Estimates, from a fitted model

Yb₂Cd₃As₄ shows an ML-estimated high-frequency dielectric constant of around 12.
Short answer: ML-estimated optical dielectric constant of In₀.₁₇B₀.₈₃N (P6₃mc, hexagonal) is 4.58.